These calculated values have been blurred a little, so none is exact.

The lowest energy found at a separation of 2.89 Å relative to the nearest-neighbor pair (charge state 0) for C on B's site next to C on N's site in h-BN (P63/mmc), according to approximate r²SCAN, is about 1.8 eV.
The predicted unrelaxed work of adhesion for the PdTe2–single-layer WSSe (S side down) interface, using approximate r²SCAN+rVV10, is about 0.5 J m-2.
Using approximate HSE06, we find that the E(solute at interface) − E(solute in bulk Si0.75Ge0.25) for Cl (interstitial) at the boundary between the Si0.75Ge0.25 layer and the underlying Si(001) (1.69×10¹⁴ cm⁻²) (remark: the alloy is an ordered stand-in) is -0.01 eV.
Turning to a largely disordered Pt3Lu/amorphous HfO2 stack (remark: a learned potential made the glass), the approximate r²SCAN unrelaxed W_sep amounts to 3.79 J m-2.
[approximate HSE06] The binding energy E_b for neutral pair from neutral constituents (energy released on pairing) for the Bi_Ge–Si_Ge pair in diamond-cubic germanium is 0.0 eV.
For reference, the approximate HSE06 E(solute at interface) − E(solute in bulk In0.5Ga0.5P) for S incorporated on As or P sites at the In0.5Ga0.5P/GaAs(001) heterojunction interface (1.56×10¹⁴ cm⁻²) is -0.05 eV.
For La3Nb on amorphous SiO2 (remark: a learned potential made the glass), the approximate r²SCAN unrelaxed W_sep is 2.32 J m-2.
If approximate HSE06 is used for O on N's site next to a vacancy of Ga in wurtzite GaN (P63mc), the resulting donor level (+1/0) above E_v is about 0.5 eV.
Note on diffusion of oxygen-site fluorine via oxygen vacancies in θ-aluminum oxide (singly positive) (remark: At the highest saddle the closed shell isn't the lowest electronic state): upper bound on the migration barrier in the (2 0 1) plane with approximate r²SCAN is 4.32 eV.
For the LaOBr/arsenene vdW heterojunction (remark: this method failed a lab check: barrier for holes), approximate r²SCAN+rVV10 with HSE06 band edges gives the band offset VBM(bottom layer) − VBM(top layer) as about 2.28 eV.
The entry for B incorporated on Al or Ga sites at the AlAs/GaAs(001) heterojunction interface (1.56×10¹⁴ cm⁻²) records the approximate r²SCAN E(solute at interface) − E(solute in bulk GaAs) as 0.00 eV.
For substitutional Si on the Ge site at the GaAs/Ge(110) interface (0.73×10¹⁴ cm⁻²), the energy of segregation from the germanium interior to the interface at the approximate r²SCAN level of theory is about -0.09 eV.
The approximate r²SCAN with HSE06 band edges number for the Schottky barrier height for electrons of a TaGe2 contact to Si(110) is about 0.43 eV.
Note that the approximate HSE06 double donor level (+2/+1) below E_c for the Si_Sc–V_Sc pair in cubic scandia (remark: the host may rearrange around Si_Sc–v_Sc(+2); the host may rearrange around Si_Sc–v_Sc(+1)) is 4.54 eV.
